ML-r²SCAN gives Ru4PdPt5 (P4/mmm, #123) an absorptive part of the interband relative permittivity at 5 eV of 4.9.